## cubic Rb₂KInCl₆ [Fm3̄m]
ML-r²SCAN + spin-orbit coupling results
valence-band spin-splitting energy: 0.0 meV

## monoclinic Li₂CdSnSeS₃ [Cm]
ML-r²SCAN + spin-orbit coupling results
valence-band spin-splitting energy: 0.2 meV

## monoclinic NaBi₂IrN₆O₃F₂ [C2]
ML-r²SCAN + spin-orbit coupling results
valence-band spin-splitting energy: 18.3 meV

## monoclinic KMgAg₂Ge₂P₂S₁₀ [C2/m]
ML-r²SCAN + spin-orbit coupling results
valence-band spin-splitting energy: 0.0 meV

## cubic Rb₂PbGeBr₆ [Fm3̄m]
ML-r²SCAN + spin-orbit coupling results
valence-band spin-splitting energy: 0.0 meV

## monoclinic K₂La₂CeO₆ [C2/m]
ML-r²SCAN + spin-orbit coupling results
valence-band spin-splitting energy: 0.0 meV

## CsRbTaAgTeS3 [P21]
ML-r²SCAN + spin-orbit coupling results
valence-band spin-splitting energy: 4.6 meV

## orthorhombic BaSrMgS₃ [Pnma]
ML-r²SCAN + spin-orbit coupling results
valence-band spin-splitting energy: 0.0 meV

## trigonal C₉H₆N₃O₇Tb [P31c]
ML-r²SCAN + spin-orbit coupling results
valence-band spin-splitting energy: 0.0 meV

## triclinic C₃₆H₂₄N₆O₈Cr₄Ra₂ [P1̄]
ML-r²SCAN + spin-orbit coupling results
valence-band spin-splitting energy: 0.0 meV

## tetragonal Tl₉BiTe₆ [I4/m]
ML-r²SCAN + spin-orbit coupling results
valence-band spin-splitting energy: 0.0 meV

## monoclinic Hf₂ZrS₆ [C2/m]
ML-r²SCAN + spin-orbit coupling results
valence-band spin-splitting energy: 0.0 meV

## AgGeInBr6 [P-31c]
ML-r²SCAN + spin-orbit coupling results
valence-band spin-splitting energy: 0.0 meV

## BaCa2S3 [Immm]
ML-r²SCAN + spin-orbit coupling results
valence-band spin-splitting energy: 0.0 meV

## K3Rb3La4Bi2Se12 [P21]
ML-r²SCAN + spin-orbit coupling results
valence-band spin-splitting energy: 17.1 meV

## rhombohedral ordered Ba₀.₅Sr₀.₅Cl₂ [R3̄m]
ML-r²SCAN + spin-orbit coupling results
valence-band spin-splitting energy: 0.0 meV

## orthorhombic Sr₂GeO₄ [Pnma]
ML-r²SCAN + spin-orbit coupling results
valence-band spin-splitting energy: 0.0 meV

## tetragonal KLi₂PSe₄ [I4̄2m]
ML-r²SCAN + spin-orbit coupling results
valence-band spin-splitting energy: 6.6 meV

## Rb2PtSe2 [Immm]
ML-r²SCAN + spin-orbit coupling results
valence-band spin-splitting energy: 0.0 meV

## orthorhombic K₃AuBr₂ [Immm]
ML-r²SCAN + spin-orbit coupling results
valence-band spin-splitting energy: 0.0 meV

## AgY5Se8 [C2]
ML-r²SCAN + spin-orbit coupling results
valence-band spin-splitting energy: 0.0 meV

## orthorhombic Ce₃O₃N₂ [Cmc2₁]
ML-r²SCAN + spin-orbit coupling results
valence-band spin-splitting energy: 12.2 meV

## trigonal Eu₂Al₂Ge₃Te₂Se₅ [P3m1]
ML-r²SCAN + spin-orbit coupling results
valence-band spin-splitting energy: 25.7 meV

## triclinic C₁₉H₁₅BrO₃ [P1̄]
ML-r²SCAN + spin-orbit coupling results
valence-band spin-splitting energy: 0.0 meV

## Al2Si3Ag2Sb2Te12 [Aem2]
ML-r²SCAN + spin-orbit coupling results
valence-band spin-splitting energy: 45.9 meV

## BaYCuS3 [P21/m]
ML-r²SCAN + spin-orbit coupling results
valence-band spin-splitting energy: 0.0 meV

## RbTaCl6 [C2/c]
ML-r²SCAN + spin-orbit coupling results
valence-band spin-splitting energy: 0.0 meV

## orthorhombic Sr₄Pm₄In₃SbF₂₄ [Pnma]
ML-r²SCAN + spin-orbit coupling results
valence-band spin-splitting energy: 0.0 meV

## monoclinic CuSiHg₂BSe₆ [Cc]
ML-r²SCAN + spin-orbit coupling results
valence-band spin-splitting energy: 9.0 meV

## triclinic C₈H₁₈O₁₂Te [P1̄]
ML-r²SCAN + spin-orbit coupling results
valence-band spin-splitting energy: 0.0 meV

## Ba2BiPO6 [Fm-3m]
ML-r²SCAN + spin-orbit coupling results
valence-band spin-splitting energy: 0.0 meV

## orthorhombic Al₄Se₃ [Pnnm]
ML-r²SCAN + spin-orbit coupling results
valence-band spin-splitting energy: 0.0 meV